Ru3Al2Ge2 in I4/mmm; ML-r²SCAN; modulus of rigidity (G) 103 GPa
Ni in #229, dilute limit of Rh doping; ML-r²SCAN; dissolution energy from the elemental solute 0.21 eV
NiSi2(110)–1L WSSe (S side down) interface; ML-r2SCAN+rVV10; Wad (unrelaxed) 0.36 J/m²
C3Er10Ge6Lu3Sn in #46; ML-r²SCAN; ρ(300 K) 117 uOhm cm
In15O24Sn in #148, neutral vacancy on the indium sublattice (V_In), μ_In at the In-rich limit; ML-r2SCAN+U; formation energy E_f 1.90 eV
L12 Ir3Pa; ML-r²SCAN; incompressibility 282 GPa
Gd3HfK3O12Zr2 in #2, chromium interstitial defect (Cr_i); an ML model of the study of a defect (r2SCAN+rVV10, against HSE06's band edges) (remark: further charges may be stable); defect formation energy E_f (EF at midgap, most favorable chemical potentials) 1.42 eV
Ta3Ti2W in #2; ML-r²SCAN; E_f 0.00 eV atom⁻¹
SrZr0.5Ti0.5O3/Ca0.5Pb0.5HfO3 on BaHf0.5Sn0.5O3(001); an ML model of a dielectric-dependent hybrid+SOC (remark: this method failed a lab check); valence-band edge of SrZr0.5Ti0.5O3 above that of Ca0.5Pb0.5HfO3 -0.97 eV
W3FeB3 in Cmcm, B migration by the vacancy mechanism, path: the easiest; ML-r2SCAN on a learned potential's paths; migration barrier 1.52 eV
BaCuGeN in #2; ML-r²SCAN; E_f -0.46 eV atom⁻¹
glassy Si0.65Zn0.22Zr0.13O1.78; ML-r²SCAN (remark: a learned potential made the glass); static k value 6.62
Ca3AuPd2 in P4/mmm; ML-r²SCAN; modulus of rigidity (G) 23.8 GPa
Fe2NiPt6 in #69; ML-r²SCAN; plasma energy 6.00 eV
N4TiV3 in #221; ML-r²SCAN; plasma energy 4.74 eV
CrKMo2O8 in #164; ML-r2SCAN+U; electron band mass 2.45 mₑ